# Approximate values from a learned model

Sr₇Ge₂GaN₂ (space group Amm2, #38), (001) face
functional: ML-RPBE
adsorption energy of O by RPBE: -1.6 eV